Estimates, from a fitted model

Ta0.37W0.63B sample notes — ML-estimated modulus of compression should be 364 GPa.
Key facts about Hf5Cu4Al
• ML-estimated bulk modulus: 118 GPa
Working with C1.5B0.5H3? Remember its ML-estimated bulk modulus K is 9.9 gigapascals.
Panel (b): Cs6Br4O, room-temperature ML-estimated bulk modulus 12.8 GPa.
At 300 K, KCa(RhAs)4 has an ML-estimated bulk modulus B of 87 GPa.
Example 2.3. Cs9Bi8Br33 has an ML-estimated bulk modulus K of 10.7 gigapascals.
Recall: the ML-estimated bulk modulus of CoH4I2O8 is 26.5 GPa.